A fitted model's guesses for possibly hypothetical materials (not simulated directly).

[ML-DFT (PBEsol)] Ni₂Co₂MgLa (Imm2, #44): FM stabilisation energy against the most favourable competing order = 8 meV per magnetic atom
[ML-DFT (r2SCAN)] La8MgAl2 (Immm): figure of merit ρλ along the optimal transport axis = 19.2 ×10⁻¹⁶ Ω m²
[ML-r²SCAN+rVV10] CuGaGeP₃ (Pc, #7): intensity reflection coefficient at 550 nm = 31.0 %
[ML-r²SCAN+rVV10] Sn₁₅Te₂Se₃O₁₀ (P3̄m1, #164): cohesion energy calculated with SO coupling = 3.95 eV per atom